## RbMo₃N₉ in P6/mmm
ML-r2SCAN+rVV10 results
modulus of elasticity: 102 GPa

## Fe7CoSb5 in P-4m2
ML-r2SCAN results
modulus of elasticity: 99 GPa

## Cs₂Bi₂V₂MoO₁₂ in C2/c
ML-PBEsol results
modulus of elasticity: 43 GPa

## Ti3Ni3Sb2Rh in R3
ML-r2SCAN results
modulus of elasticity: 169 GPa

## NaBa₂CuTi₂Ta₂O₁₂ in P4₂/n
ML-r2SCAN results
modulus of elasticity: 243 GPa

## Ca2Zn in C2/m
ML-r2SCAN+rVV10 results
modulus of elasticity: 30 GPa

## Li3SF in Pm-3m
ML-r2SCAN results
modulus of elasticity: 109 GPa

## CuVTe₂ in P6₃/mmc
ML-r2SCAN results
modulus of elasticity: 71 GPa

## K₆Pd₃Br₄Cl₈ in Amm2
ML-r2SCAN+rVV10 results
modulus of elasticity: 22 GPa

## Ti2Sb2N in C2/c
ML-r2SCAN results
modulus of elasticity: 56 GPa

## Th₃Ta₃Sb₆Rh₂S₁₉ in Pm
ML-r2SCAN+rVV10 results
modulus of elasticity: 65 GPa

## Zr₃CuC in Cmcm
ML-r2SCAN results
modulus of elasticity: 178 GPa

## Zn₄AsS₃ in I4/mmm
ML-r2SCAN+rVV10 results
modulus of elasticity: 98 GPa

## TiB₂O₅ in Pbcn
ML-r2SCAN results
modulus of elasticity: 135 GPa

## MgTaNi₂ in R3̄m
ML-r2SCAN results
modulus of elasticity: 148 GPa

## MgPt₂Al₄ in R3̄m
ML-r2SCAN results
modulus of elasticity: 125 GPa

## LaY4Pd10Se5S16 in Pmmn
ML-r2SCAN results
modulus of elasticity: 79 GPa

## Ni3MnSe6 in R3
ML-r2SCAN+rVV10 results
modulus of elasticity: 93 GPa

## Ti2FeCoTc2Bi2 in P-4m2
ML-r2SCAN results
modulus of elasticity: 163 GPa

## La(OH)2I in P21/m
ML-r2SCAN+D4 results
modulus of elasticity: 43 GPa

## Mn₂ZnGeS₄ in I4̄2m
ML-r2SCAN+rVV10 results
modulus of elasticity: 41 GPa

## Sr₁₈Zr₂Cr₄N₃F₃ in Fm3̄m
ML-r2SCAN+rVV10 results
modulus of elasticity: 57 GPa

## IrRuW₆O₁₆ in Cm
ML-r2SCAN results
modulus of elasticity: 283 GPa

## Cs₂PdI₄ in P4/mmm
ML-r2SCAN+rVV10 results
modulus of elasticity: 14 GPa